Machine-learning estimates, not calculations

Compound  Space group  Case  Functional  Remark  Result
monoclinic O₂Zr  -  manganese-hafnium pair (Mn_Zr–Hf_Zr)  ML-estimated HSE  shallow levels aren't counted  transition level above valence band (+1/0) 1.06 eV
β-Ga₂O₃  C2/m, no. 12  nitrogen-silicon pair (Nᵢ–Si_O)  ML-estimated HSE  shallow levels aren't counted  transition level above valence band (0/-1) 3.24 eV
HfO2  Pca21  Sc on Hf's site next to Ta on Hf's site  ML-HSE  shallow levels aren't counted  transition level above valence band (-5/-6) 5.84 eV
wurtzite GaN  P6₃mc, no. 186  carbon-silver pair (C_N–Ag_Ga)  surrogate HSE  shallow levels aren't counted  transition level above valence band (-1/-2) 1.76 eV
zircon-type HfO₄Si  -  tantalum-copper pair (Ta_Hf–Cu_Si)  ML-HSE  shallow levels aren't counted  transition level above valence band (-2/-3) 6.05 eV
alpha-Al₂O₃  R3̄c, no. 167  zinc-beryllium pair (Zn_Al–Be_Al)  ML-predicted HSE  shallow levels aren't counted  transition level above valence band (-1/-2) 1.85 eV
2H-MoS₂  P6₃/mmc, no. 194  oxygen-calcium pair (Oᵢ–Ca_Mo)  ML-predicted HSE  shallow levels aren't counted  transition level above valence band (-1/-2) 0.75 eV
cubic InP  F4̄3m, no. 216  rhenium-arsenic pair (Re_In–As_P)  surrogate HSE  shallow levels aren't counted  transition level above valence band (+1/0) 0.99 eV
bixbyite In₂O₃  -  tungsten-rhenium pair (W_In–Re_In)  surrogate HSE  shallow levels aren't counted  transition level above valence band (+6/+4) 1.22 eV
GaInO₄Zn  P2/m, no. 10  tin-beryllium pair (Sn_In–Be_Zn), chemically ordered alloy  surrogate HSE  shallow levels aren't counted  transition level above valence band (+2/+1) 0.01 eV
β-Si3N4  P63/m  C on Si's site next to S on N's site  ML-predicted HSE  shallow levels aren't counted  transition level above valence band (0/-1) 3.37 eV
α-Ge  -  platinum-magnesium pair (Pt_Ge–Mg_Ge)  estimated HSE  shallow levels aren't counted  transition level above valence band (-1/-2) 0.53 eV
C  Fd-3m  Ca on C's site next to interstitial C  surrogate HSE  shallow levels aren't counted  transition level above valence band (+1/0) 2.08 eV
Cu₂O  Pn3̄m, no. 224  manganese-carbon pair (Mn_Cu–C_Cu)  ML-estimated HSE  shallow levels aren't counted  transition level above valence band (+1/0) 1.37 eV
quartz (O₂Si)  P3₂21, no. 154  scandium-gallium pair (Sc_Si–Ga_O)  ML-estimated HSE  shallow levels aren't counted  transition level above valence band (-1/-2) 6.05 eV
diamond cubic Si  -  platinum-gold pair (Pt_Si–Au_Si)  ML-predicted HSE  shallow levels aren't counted  transition level above valence band (+1/0) 0.31 eV